Surrogate-model predictions for real and hypothetical materials (not calculations)

Calculations on Zr on Ac's site in Ac4Zr3O12 (P1) (in the growth that favours it most) with ML-r²SCAN with HSE06 band edges (remark: further charges may be stable) yield an E_form (EF at midgap) of -0.84 eV. Calculations on H at an interstitial site in bismuth diselenide (C2/m) (in the growth that favours it most) with ML-r²SCAN+rVV10 with HSE06 band edges (remark: further charges may be stable) yield an E_form (EF at midgap) of 1.20 eV. With an ML model of the study of a defect (r²SCAN, against HSE06's band edges), we obtain for Bi at an interstitial site in copper stannate (R3c) (remark: further charges may be stable) an E_form (mid-gap Fermi level, growth conditions favoring the defect) of 3.79 eV. With ML-r²SCAN with HSE06 band edges, we obtain for a Sr-on-Ag substitution in HgCuAgSiSe4 (I-4) (in the growth that favours it most) (remark: further charges may be stable) an E_form (EF at midgap) of 1.24 eV. With ML-r²SCAN with HSE06 band edges, we obtain for a Li-on-Mg substitution in Mg3SeS2 (Immm) (in the growth that favours it most) (remark: further charges may be stable) an E_form (EF at midgap) of -0.39 eV. With ML-r²SCAN with HSE06 band edges, we obtain for H at an interstitial site in indium monoxide (I4/mmm) (in the growth that favours it most) (remark: further charges may be stable) an E_form (EF at midgap) of 0.99 eV. With ML-r²SCAN with HSE06 band edges, we obtain for a F-on-S substitution in iridium disulfide (Pnma) (in the growth that favours it most) (remark: further charges may be stable) an E_form (EF at midgap) of 0.64 eV. Calculations on a Ba-on-K substitution in TiK2As2 (I41/amd) with an ML model of the study of a defect (r²SCAN, against HSE06's band edges) (remark: further charges may be stable) yield an E_form (mid-gap Fermi level, growth conditions favoring the defect) of 0.04 eV.